{"compound": "amorphous Ti54Pb46 oxide", "method": "ML-r²SCAN+rVV10", "remark": "a learned potential made the glass", "modulus of elasticity in tension [GPa]": 55}
{"compound": "strontium selenide SrSe", "space_group": "#225", "system": "H in an interstitial position", "method": "ML-HSE", "remark": "further charges may be stable", "(1+/0) CTL above the VBM [eV]": 1.78}
{"compound": "Ca2Mg3CdNiS7", "space_group": "R3m", "method": "ML-r²SCAN+rVV10", "modulus of rigidity [GPa]": 34.7}
{"compound": "monolayer MoSi2N4 on TiN(110)", "method": "ML-r²SCAN+rVV10 with HSE06 band edges", "remark": "this method failed a lab check", "n-type Schottky barrier [eV]": -0.09}
{"compound": "lanthanum copper oxide LaCu₂O₄", "space_group": "#15", "method": "ML-r²SCAN+U", "incompressibility [GPa]": 153}
{"compound": "melt-quenched amorphous Sc₀.₄₉Al₀.₄₃Si₀.₀₈O₁.₅₄", "method": "ML-r²SCAN", "remark": "a learned potential made the glass", "formation energy [eV/atom]": -3.35}
{"compound": "magnesium titanium oxide MgTi₅O₁₁", "space_group": "#62", "method": "ML-HSE", "predicted band-gap energy [eV]": 4.32}
{"compound": "barium aluminum germanide Ba₃Al₂Ge₃", "space_group": "#189", "method": "ML-r²SCAN", "formation energy per atom [eV/atom]": -0.53}
{"compound": "In₀.₃₁₂₅Ga₀.₆₈₇₅As₀.₆₈₇₅Sb₀.₃₁₂₅/In₀.₆₂₅Ga₀.₃₇₅As₀.₄₃₇₅Sb₀.₅₆₂₅ heterojunction, coherently strained to (001)-oriented GaSb", "method": "ML-HSE06 + spin-orbit coupling", "remark": "this method failed a lab check", "CBM of In₀.₆₂₅Ga₀.₃₇₅As₀.₄₃₇₅Sb₀.₅₆₂₅ relative to In₀.₃₁₂₅Ga₀.₆₈₇₅As₀.₆₈₇₅Sb₀.₃₁₂₅ [eV]": 0.13}
{"compound": "CsFeAs2Ir", "space_group": "I4/mmm", "system": "(118) surface", "method": "ML-r²SCAN+D4", "WF [eV]": 3.13}
{"compound": "BeCdSi₂P₄", "space_group": "#82", "system": "Al on the Si site", "method": "ML-HSE", "remark": "further charges may be stable", "(0/1-) CTL above the VBM [eV]": 0.06}
{"compound": "scandium cadmium tin germanide Sc₂CdSn₃Ge", "space_group": "#1", "method": "ML-GGA-PBEsol", "predicted band-gap energy [eV]": 0.00}
{"compound": "Ra₃P₂Se₈", "space_group": "#164", "method": "ML-r²SCAN", "incompressibility [GPa]": 29.7}
{"compound": "Al₀.₈₁₂₅In₀.₁₈₇₅P/In₀.₃₁₂₅Al₀.₆₈₇₅As₀.₅Sb₀.₅ heterojunction, coherently strained to (001)-oriented GaAs", "method": "ML-HSE06 + spin-orbit coupling", "remark": "this method failed a lab check", "CBM of In₀.₃₁₂₅Al₀.₆₈₇₅As₀.₅Sb₀.₅ relative to In₀.₁₈₇₅Al₀.₈₁₂₅P [eV]": 0.22}
{"compound": "interface between LaZn₅ and β-Ga₂O₃(100)", "method": "ML-r²SCAN with HSE06 band edges", "remark": "this method failed a lab check", "n-type Schottky barrier [eV]": 0.10}
{"compound": "cesium mercury antimonide CsHgSb", "space_group": "#61", "system": "(001) face", "method": "ML-r²SCAN+rVV10", "surface energy σ [J/m2]": 0.26}
{"compound": "melt-quenched amorphous Al₀.₆₉Zr₀.₃₁OxNy (N/(N+O) = 0.5)", "method": "ML-r²SCAN+rVV10", "remark": "a learned potential made the glass", "formation energy [eV/atom]": -2.34}
{"compound": "Cs3MgTlI6", "space_group": "R-3c", "system": "(11-20) surface, from the bulk band edges", "method": "ML-HSE", "E_vac − E_VBM [eV]": 5.32}
{"compound": "Na₄Ca₃S₃Br₂O₁₀", "space_group": "#139", "system": "(110) face, from the bulk band edges", "method": "ML-r²SCAN+rVV10", "E_vac − E_VBM [eV]": 6.03}
{"compound": "amorphous Fe60N19P21", "method": "ML-r²SCAN", "remark": "a learned potential made the glass; the modulus is about 15% above a fully relaxed glass's", "modulus of elasticity in tension [GPa]": 145}
{"compound": "amorphous As80Al20 oxide", "method": "ML-r²SCAN", "remark": "a learned potential made the glass", "formation energy [eV/atom]": -2.08}
{"compound": "amorphous Tm0.8Si0.2O1.6 on 4H-SiC", "method": "ML-r²SCAN with hybrid band edges", "remark": "a learned potential made the glass; this method failed a lab check; 4f levels left out", "CBM of Tm₀.₈Si₀.₂O₁.₆ relative to 4H-SiC [eV]": 0.75}
{"compound": "amorphous Ga34Te56S10", "method": "ML-r²SCAN+rVV10", "remark": "a learned potential made the glass", "modulus of elasticity in tension [GPa]": 27.5}
{"compound": "Sr23Ca9O32", "space_group": "P4/mmm", "method": "ML-r²SCAN", "effective mass (holes) [m₀]": 1.51}
{"compound": "aluminum tantalum oxide AlTaO₄", "space_group": "#109", "system": "Zr on the Al site, in the growth that favours it most", "method": "ML-r²SCAN with HSE06 band edges", "remark": "further charges may be stable", "defect formation energy E^f for a mid-gap Fermi level [eV]": -0.69}
{"compound": "Sr4Hf3Sc2Sn2O17", "space_group": "P21/c", "method": "ML-HSE", "predicted band-gap energy [eV]": 5.94}
{"compound": "melt-quenched amorphous Ge₀.₁As₀.₂Se₀.₇", "method": "ML-r²SCAN+rVV10", "remark": "a learned potential made the glass", "modulus of elasticity in tension [GPa]": 13.6}
{"compound": "aluminum molybdenum nitride AlMo₃N₅", "space_group": "#63", "system": "neutral N vacancy defect, N-rich", "method": "ML-r²SCAN", "E_f [eV]": 1.90}
{"compound": "lithium zinc aluminum oxide LiZn₆AlO₈", "space_group": "#31", "system": "N on the O site", "method": "ML-r²SCAN with HSE06 band edges", "remark": "further charges may be stable", "(1+/0) CTL above the VBM [eV]": 0.58}
{"compound": "CuGeIrSe₂S₂", "space_group": "#2", "method": "ML-r²SCAN", "r2SCAN-calculated ε_inf": 12.1}
{"compound": "LaLu₀.₅Al₀.₅O₃/AgTaO₃ heterojunction, coherently strained to (001)-oriented PbSnO₃", "method": "an ML model of a dielectric-dependent hybrid + spin-orbit coupling", "remark": "this method failed a lab check", "CBM of AgTaO₃ relative to LaAl₀.₅Lu₀.₅O₃ [eV]": -2.80}
{"compound": "cesium erbium copper sulfide CsEr₂Cu₃S₅", "space_group": "#63", "system": "Eu on the Cu site", "method": "an ML model of the study of a defect (r²SCAN, against HSE06's band edges)", "remark": "further charges may be stable", "defect formation energy E_f (EF at midgap, most favorable chemical potentials) [eV]": 2.57}